Crystal  Symmetry  Functional  Electronic permittivity
Ca1 Na2 Np1 O4  P2/m  ML-r2SCAN+U and HSE06  3.35